Compound & Space group & Theory & Remark & Result \\
\hline
Ta$_{2}$Nb$_{3}$Ru$_{2}$ & C2/m & ML-r2SCAN & probably metallic, and in good metals electrons carry most of the heat & minimum phonon thermal conductivity 0.92 W/m·K \\
La2YPtP4 & P2/m & ML-r2SCAN & - & unscreened Drude plasma energy 2.75 eV \\
LaHfScIr2 & I-4m2 & ML-r2SCAN & - & imaginary part of the interband dielectric function at 0.75 eV 38.4 \\
Rb3InH6 & I4/mmm & ML-r2SCAN & - & electron DOS mass m$_{de}$ 0.65 m_0 \\
LaMg$_{2}$Si$_{2}$ & I4/mmm & ML-r2SCAN & - & Pugh's ratio B/G 1.48 \\
AgSn$_{2}$ZnAs$_{4}$ & I$\bar{4}$2m & ML-r²SCAN+rVV10 & - & C44 20.4 GPa \\
NaCaSi$_{4}$ & R3m & ML-r2SCAN & - & real part of the relative permittivity at 633 nm 4.6 \\
HgMo$_{4}$O$_{12}$ & P1 & ML-r²SCAN+U & - & T$_{MFA}$ 29 K \\
Mg4Co & I4/m & ML-r2SCAN & - & small-sphere absorption in water over the 700–1350 nm range 3.96 μm²/μm³ \\
LaNi$_{5}$In$_{2}$ & Immm & ML-r2SCAN & - & reflectivity at 450 nm 50.6 % \\
KNa3In4Se12 & P1 & ML-HSE06 & - & estimated minimum direct energy gap 2.30 eV \\
Cu$_{2}$CdSiS$_{4}$ & I$\bar{4}$2m & ML-r2SCAN & - & average ħω_LO 34.4 meV \\